Estimated by a model fitted to DFT

{"compound": "monoclinic HfO2", "space_group": "P21/c", "system": "Nb_Hf-Cu_i pair", "method": "ML-HSE06", "remark": "shallow levels aren't counted", "transition level for +1/0 relative to the VBM [eV]": 4.09}
{"compound": "silicon", "system": "interstitial Zr atom in charge state +2", "method": "ML-estimated r2SCAN", "long-range migration barrier [eV]": 1.79}
{"compound": "monoclinic ZrO2", "space_group": "P21/c", "system": "Ba on Zr's site next to Sr on Zr's site", "method": "estimated HSE06", "binding energy (positive if they attract) (Ba_Zr(-2) + Sr_Zr(-2) → Ba_Zr–Sr_Zr(-4)) [eV]": -0.33}
{"compound": "4H-SiC", "system": "Mg on Si's site next to interstitial K", "method": "ML-estimated HSE06", "remark": "shallow levels aren't counted", "charge transition level (0/-1) below the conduction band minimum [eV]": 2.39}
{"compound": "Hf0.5Zr0.5O2 in hafnia's polar orthorhombic form, with Hf and Zr in alternate (001) planes", "system": "Ba_Zr-C_Zr pair", "method": "ML-HSE06", "binding energy (positive if they attract) (Ba_Zr(-2) + C_Zr(-2) → Ba_Zr–C_Zr(-4)) [eV]": 0.49}
{"compound": "α-quartz SiO2", "system": "complex of substitutional beryllium on the silicon sublattice and a V_Si vacancy", "method": "ML-predicted HSE06", "binding energy (positive if they attract) (Fermi level at mid-gap) [eV]": 1.24}
{"compound": "Al2O3", "space_group": "R-3c", "system": "mobile interstitial N with charge -1, corundum", "method": "surrogate HSE06", "migration enthalpy [eV]": 2.09}
{"compound": "TiO2", "system": "F(O) diffusing via V(O) carrying total charge +3, rutile", "method": "estimated r2SCAN", "migration barrier [eV]": 1.03}